Predictions of a model fitted to DFT for known or invented materials (not calculations).

Calculations on amorphous Ta17Al4.8W4.5Zr3.6O70.2 with ML-r2SCAN with HSE06's shift (remark: a learned potential made the glass; this method failed a lab check) yield a predicted optical gap E_opt from Tauc extrapolation of 4.37 eV.

Calculations on Zn4SnGeS8 (C2/c) with ML-r²SCAN yield a heat of formation of -0.69 eV atom⁻¹.

With ML-r²SCAN, we obtain for Ru3Au/alumina (remark: a learned potential made the glass; this method failed a lab check) an effective work function of 4.70 eV.

With ML-r2SCAN+rVV10 with HSE06 band edges, we obtain for face-centered cubic platinum (100) on top of rhombohedral bismuth telluride (0001) (remark: this method failed a lab check) an electron injection barrier of -0.49 eV.